Approximate values from a learned model (not calculations)

Calculations on Co3 K3 O27 Te6 Ti2 (Ama2) with ML-r²SCAN+U yield a hole mass of 9 m_e. With ML-r²SCAN+rVV10, we obtain for Hf1 K2 Li2 S4 (C2/m) a hole mass of 1.0 m_e. Calculations on Ni4 O8 Tl1 (Cm) with ML-r²SCAN+U yield a hole mass of 3.1 m_e. Calculations on K1 O12 P3 Th2 (C2/c) with ML-r²SCAN yield a hole mass of 5 m_e. Calculations on Ba1 F5 Sc1 (C2/c) with ML-r²SCAN yield a hole mass of 11 m_e. With ML-r²SCAN+U, we obtain for Bi1 Li1 O4 Ti1 (P4/nmm) a hole mass of 1.4 m_e. With ML-r²SCAN, we obtain for Bi7 O44 Sc1 Ti16 (P-31c) a hole mass of 1.4 m_e. Calculations on Dy5 Ir2 O12 (C2/m) with ML-r²SCAN yield a hole mass of 6 m_e. Calculations on Ag1 Br14 Cs3 Fe2 Na1 V1 (P1) with ML-r²SCAN+U+rVV10 yield a hole mass of 7 m_e. Calculations on Mg3 Se2 Te1 (Cc) with ML-HSE06 with spin-orbit coupling where it matters, averaged at 300 K, over all directions yield a mean hole mass in HSE06 of 1.2 mₑ. Calculations on Co1 O6 Sr2 W1 (P2_1/c) with ML-r²SCAN+U yield a hole mass of 5 m_e. With ML-r²SCAN+rVV10, we obtain for Ba2YPaSe6 (R3) a hole mass of 1.8 m_e. With ML-r²SCAN, we obtain for Ba1 Li2 S4 Si1 (P1) a hole mass of 1.3 m_e. With ML-r²SCAN, we obtain for Ca1 O6 Sb1 V1 (P-31c) a hole mass of 5 m_e. With ML-r²SCAN+U+rVV10, we obtain for Cl5 Fe1 V1 (C2/c) a hole mass of 10 m_e. Calculations on C3H6BrNaN2 (P21/c) with ML-r²SCAN+rVV10 yield a hole mass of 6 m_e.